Rough figures, taken from calculations and perturbed at random

[approximate r2SCAN meta-GGA] GeO2 [P4_2/mnm], migration of the C interstitial, rutile, charge state +2: migration barrier (in all three dimensions) = 3.28 eV